Estimated by a model fitted to DFT

compound & space group & system & theory & remark & result \\
\hline
hexagonal gallium mononitride & - & nearest-neighbor K$_{\mathrm{Ga}}$–H$_{\mathrm{i}}$ pair & ML-HSE & - & pairing energy (positive if bound) for Fermi level in the middle of the gap 2.22 eV \\
CuAu-type In$_{0.5}$Ga$_{0.5}$As & - & nearest-neighbor C$_{\mathrm{In}}$–Mg$_{\mathrm{Ga}}$ pair, an ordered alloy & ML-predicted HSE & - & pairing energy (positive if bound) for Fermi level at the valence band maximum 0.66 eV \\
beta-trisilicon tetranitride & - & nearest-neighbor C$_{\mathrm{Si}}$–Fe$_{\mathrm{i}}$ pair & surrogate HSE & - & pairing energy (positive if bound) for C$_{\mathrm{Si}}$[0] + Fe$_{\mathrm{i}}$[0] -> (C$_{\mathrm{Si}}$-Fe$_{\mathrm{i}}$)[0] 1.79 eV \\
4H-carborundum & - & nearest-neighbor Pt$_{\mathrm{C}}$–O$_{\mathrm{i}}$ pair & ML-predicted HSE & - & pairing energy (positive if bound) for Pt$_{\mathrm{C}}$[+] + O$_{\mathrm{i}}$[0] -> (Pt$_{\mathrm{C}}$-O$_{\mathrm{i}}$)[+] 1.43 eV \\
C-type yttrium sesquioxide & - & nearest-neighbor Ca$_{\mathrm{Y}}$–Sn$_{\mathrm{Y}}$ pair & estimated HSE & - & pairing energy (positive if bound) for Ca$_{\mathrm{Y}}$[-] + Sn$_{\mathrm{Y}}$[-] -> (Ca$_{\mathrm{Y}}$-Sn$_{\mathrm{Y}}$)[2-] -0.12 eV \\
m-zirconium(IV) oxide & - & nearest-neighbor Ga$_{\mathrm{Zr}}$–Li$_{\mathrm{i}}$ pair & ML-predicted HSE & - & pairing energy (positive if bound) for Fermi level at the host's own trapped hole's level 0.38 eV \\
HfO2 & Pca21 & Mn migration by the vacancy mechanism, polar orthorhombic, on Hf's site, paired with a vacancy of Hf, charge -4 & ML-predicted HSE & - & migration barrier 2.72 eV \\
zinc-blende gallium(III) antimonide & - & migration of the Co interstitial, +1 charge state & surrogate HSE & - & migration barrier 0.57 eV \\
monoclinic gallium sesquioxide & - & nearest-neighbor C$_{\mathrm{O}}$–Be$_{\mathrm{i}}$ pair & ML-predicted HSE & shallow levels aren't counted & (6+/2+) defect level above the top of the valence band 1.73 eV \\
zinc-blende ZnSe & - & nearest-neighbor Fe$_{\mathrm{Zn}}$–Ti$_{\mathrm{Zn}}$ pair & surrogate HSE & shallow levels aren't counted & (2+/+) defect level above the top of the valence band 0.97 eV \\
SnO2 & P42/mnm & Co migration by the interstitial mechanism, rutile, charge 0 & ML-predicted HSE & - & migration barrier 0.22 eV \\
bixbyite diindium trioxide & - & nearest-neighbor Mo$_{\mathrm{In}}$–Cr$_{\mathrm{i}}$ pair & estimated HSE & shallow levels aren't counted & (6+/5+) defect level above the top of the valence band 0.61 eV \\